non-crystalline Te0.54Pb0.46O1.54
functional: ML-r²SCAN+rVV10
remark: a learned potential made the glass
Young modulus: 30.5 GPa

Ca2Pt4Ge3 in Cmce, neutral Ge vacancy, Ge-rich
functional: ML-r²SCAN
defect formation enthalpy ΔHf: 1.15 eV